{"formula": "ScAs in contact with Si(001), with Mo segregation", "xc": "ML-r2SCAN", "specific interfacial energy [J/m2]": 1.23}
{"formula": "Zr2Si in contact with AlAs(110)", "xc": "ML-r2SCAN", "specific interfacial energy [J/m2]": 0.77}
{"formula": "TaPd3 in contact with CdTe(001)", "xc": "ML-r2SCAN", "specific interfacial energy [J/m2]": 0.69}
{"formula": "PdGe in contact with AlN(000-1)", "xc": "ML-r2SCAN", "specific interfacial energy [J/m2]": 2.03}
{"formula": "Ta2C in contact with InGaAs2(001)", "xc": "ML-r2SCAN", "specific interfacial energy [J/m2]": 1.11}
{"formula": "VNi2 on O-terminated diamond(001)", "xc": "ML-r2SCAN", "specific interfacial energy [J/m2]": -2.68}
{"formula": "Rh2Si on InGaP2(110)", "xc": "ML-r2SCAN", "specific interfacial energy [J/m2]": 0.68}
{"formula": "Ca2In in contact with AlP(001)", "xc": "ML-r2SCAN", "specific interfacial energy [J/m2]": -0.41}
{"formula": "TaRu in contact with β-Ga2O3(001)", "xc": "ML-r2SCAN", "specific interfacial energy [J/m2]": -0.25}
{"formula": "Yb in contact with GaSb(001)", "xc": "ML-r2SCAN", "specific interfacial energy [J/m2]": -2.48}
{"formula": "ScSe in contact with 3C-SiC(001)", "xc": "ML-r2SCAN", "specific interfacial energy [J/m2]": 1.56}
{"formula": "PtCoO2 in contact with AlSb(110)", "xc": "ML-r2SCAN", "specific interfacial energy [J/m2]": -3.88}
{"formula": "Li on GaN(000-1)", "xc": "ML-r2SCAN", "specific interfacial energy [J/m2]": 0.09}
{"formula": "Sc5Pb3 on AlGaN2(000-1)", "xc": "ML-r2SCAN", "specific interfacial energy [J/m2]": -0.18}
{"formula": "In in contact with CdS(000-1)", "xc": "ML-r2SCAN", "specific interfacial energy [J/m2]": -0.13}
{"formula": "Ti2In5 on AlSb(001)", "xc": "ML-r2SCAN", "specific interfacial energy [J/m2]": 0.77}